Estimated by a model fitted to DFT

We ran surrogate r²SCAN+rVV10 on C2/m TaAs2(20-1) on Pm-3n Mo3Ga(110) and found that its W_sep is 3.44 J m-2.

We ran surrogate r²SCAN+rVV10 on a Fm-3m ThO2 (111)/Fm-3m NaCl (100) stack and found that its W_sep is 0.25 J m-2.

We ran surrogate r²SCAN+rVV10 on a P4/mmm MnGa (001)/Pnma Sr2Ge (001) stack (remark: this method failed a lab check: work of separation) and found that its W_sep is 1.66 J m-2.

When a Pm-3m CoAl (100)/P63/mmc TlInS2 (0001) stack is calculated with surrogate r²SCAN+rVV10 (remark: this method failed a lab check: work of separation), the W_sep is 1.14 J m-2.